Machine-learning estimates, not calculations

Q: What does surrogate HSE06 give for Na on Si's site next to interstitial N in α-quartz SiO2 (space group P3221)?
A: The binding energy (positive if they attract) (between neutral defects) is 4.54 eV.

Q: What does estimated HSE06 give for Te on O's site next to Y on Ga's site in β-Ga2O3?
A: The neutral complex dissociation energy is -0.08 eV.